Estimated by a model fitted to DFT

film of cubic FeRh(110) on fcc Pt(110) by ML-predicted r2SCAN+rVV10 -> work of separation 4.6 J/m²
Fm-3m NaH(100) on I41/a SrZnF4(001) by ML-predicted r2SCAN+rVV10 -> work of separation 0.5 J/m²
film of monoclinic Ti₈Se₃(001) on cubic Si(111) by ML-predicted r2SCAN+rVV10 (remark: this method failed a lab check: work of separation) -> work of separation 2.9 J/m²
film of fcc Cu(110) on bcc V(111) by ML-predicted r2SCAN+rVV10 -> work of separation 4.4 J/m²
film of hexagonal Ti₂AlC(0001) on monoclinic Cu₂GeSe₃(010) by ML-predicted r2SCAN+rVV10 (remark: this method failed a lab check: work of separation) -> work of separation 3.5 J/m²
film of cubic Ta₃Al₂C(110) on rock-salt SrPo(100) by ML-predicted r2SCAN+rVV10 (remark: this method failed a lab check: work of separation) -> work of separation 1.1 J/m²
film of La(001) on CaZrO₃(001) by ML-predicted r2SCAN+rVV10 (remark: this method failed a lab check: a work of adhesion's change between two substrates) -> work of separation 1.4 J/m²
P6/mmm YB2(10-10) on Fm-3m CaF2(110) by ML-predicted r2SCAN+rVV10 (remark: this method failed a lab check: work of separation) -> work of separation 1.3 J/m²
film of orthorhombic BaH₂(100) on cubic KZnF₃(100) by ML-predicted r2SCAN+rVV10 -> work of separation 1.6 J/m²
film of monoclinic Ta₆S(101̄) on orthorhombic Si₂N₂O(100) by ML-predicted r2SCAN+rVV10 (remark: this method failed a lab check: work of separation) -> work of separation 3.2 J/m²
film of hexagonal Co(0001) on WC-type MoP(101̄1) by ML-predicted r2SCAN+rVV10 -> work of separation 4.1 J/m²
film of L12 ScRh₃(100) on orthorhombic Pd₃Te₂(010) by ML-predicted r2SCAN+rVV10 -> work of separation 3.3 J/m²
film of cubic ZnS(110) on rhombohedral ZnPtF₆(011̄2) by ML-predicted r2SCAN+rVV10 -> work of separation 0.6 J/m²
film of trigonal Ta₂C(011̄1) on WC-type MoP(101̄0) by ML-predicted r2SCAN+rVV10 -> work of separation 3.4 J/m²
Pm-3m YbPd(110) on Pnma Nb2C(100) by ML-predicted r2SCAN+rVV10 -> work of separation 2.7 J/m²
Ru(0001) on LaB6(111) (calcium hexaboride structure) by ML-predicted r2SCAN+rVV10 (remark: this method has passed no lab check, and failed one on pairs that react) -> work of separation 3.2 J/m²
film of rhombohedral MnTiO₃(101̄4) on monoclinic Lu₂WO₆(101) by ML-predicted r2SCAN+rVV10 -> work of separation 1.9 J/m²
film of orthorhombic ZrPtGe(001) on hexagonal Mo₂GaC(101̄0) by ML-predicted r2SCAN+rVV10 -> work of separation 2.2 J/m²
film of rhombohedral TlSbTe₂(0001) on monoclinic Ga₄GeO₈(201̄) by ML-predicted r2SCAN+rVV10 -> work of separation 0.4 J/m²
film of monoclinic ZrTe₃(001) on cubic LaMg(100) by ML-predicted r2SCAN+rVV10 -> work of separation 2 J/m²
film of hexagonal Pd₂Si(101̄0) on trigonal MgO₂H₂(0001) by ML-predicted r2SCAN+rVV10 (remark: this method failed a lab check: work of separation) -> work of separation 0.5 J/m²
film of monoclinic Co₂Al₉(001) on orthorhombic YCuS₂(100) by ML-predicted r2SCAN+rVV10 (remark: this method failed a lab check: work of separation) -> work of separation 1 J/m²
Im-3m Ta(110) on P63/mcm Hf5Ge3(10-11) by ML-predicted r2SCAN+rVV10 -> work of separation 3.8 J/m²
film of tetragonal PdS(001) on B1 NaI(100) by ML-predicted r2SCAN+rVV10 -> work of separation 0.4 J/m²
P63/mmc Mg(0001) on P2/c ScNbO4(010) by ML-predicted r2SCAN+rVV10 (remark: this method failed a lab check: work of separation) -> work of separation 0.7 J/m²
film of WC-type MoP(101̄1) on C49 ZrSi₂(001) by ML-predicted r2SCAN+rVV10 -> work of separation 3.2 J/m²
film of orthorhombic LiC(112) on cubic KZnF₃(110) by ML-predicted r2SCAN+rVV10 -> work of separation 1.1 J/m²
film of CuPd(110) on PdSi(111) by ML-predicted r2SCAN+rVV10 (remark: this method has passed no lab check, and failed one on pairs that react) -> work of separation 3.1 J/m²
film of L21 Co₂MnSn(110) on monoclinic Nb₂Se(001) by ML-predicted r2SCAN+rVV10 -> work of separation 1.9 J/m²
film of α-MoGe₂(100) on cubic LaS(100) by ML-predicted r2SCAN+rVV10 -> work of separation 1.9 J/m²
film of cubic ScSb(100) on monoclinic CuAl(112̄) by ML-predicted r2SCAN+rVV10 -> work of separation 1.4 J/m²
film of Pb(111) on YF₃(001) by ML-predicted r2SCAN+rVV10 (remark: this method failed a lab check: a work of adhesion's change between two substrates) -> work of separation 0.4 J/m²